Estimates, from a fitted model

Columns: ML-estimated α_L [10⁻⁶/K]; ML-estimated formation enthalpy per atom [eV/at.]; ML-estimated bulk modulus [GPa]
F1 O10 Sn3 Yb3 is 8.3 -2.89 184
Li2.79Fe0.21N is 22.3 -0.46 55
Al1.044Cu0.226Ni0.678Pt0.048 is 14.0 -0.57 151
Cs0.75K0.25F (Fm-3m) is 33.2 -2.89 26.6
Ce2Fe3Si3O12 is 7.7 -2.88 124
Sr2MnO3 is 12.5 -2.74 101
Bi6 In1 S2 Te9 Tl1 is 17.2 -0.28 37.4
Hf8Se3 is 8.5 -0.79 121
Cd1 Ni1 Pt1 Si1 is 13.1 -0.44 161
Ba0.5Sr0.5H2O2 is 17.0 -1.98 34.8
Y4As3 is 11.5 -1.47 84
Cu3Au0.8Zn0.2 is 15.7 -0.06 149
Yb0.3Co3.98Pd0.02Sb12 is 10.4 -0.19 94
Na1 Sb2 Te4 is 22.7 -0.32 26.7
Zn2Ge is 17.3 -0.04 71
Ag4 P4 Y3 is 13.8 -0.83 88
VC0.8536Ge0.0264 is 8.0 -0.58 252
Mn4CoSi2 is 13.5 -0.36 140
Hf3Si0.7Ge0.3C2 (P6_3/mmc) is 7.7 -0.98 190
La3WBrO8 is 11.8 -3.08 102
Ba1 O6 S1 Te1 Tl2 is 20.9 -1.68 32.2
Ga1 H1 Mo2 O8 (P-1) is 12.8 -1.88 48.1
Ti0.95Ta0.05 is 8.8 -0.01 106
Cd2 Ir2 O7 is 5.7 -1.05 200